{"formula": "ZnPt3", "sg": "R-3m", "xc": "ML-r2SCAN+rVV10, quasi-harmonic to first order", "r²SCAN orientation-averaged coefficient of linear thermal expansion at 300 K [ppm/°C]": 10.3}
{"formula": "Y2TiN3", "sg": "I4/mmm", "xc": "ML-r2SCAN, quasi-harmonic to first order", "r²SCAN orientation-averaged coefficient of linear thermal expansion at 300 K [ppm/°C]": 9.6}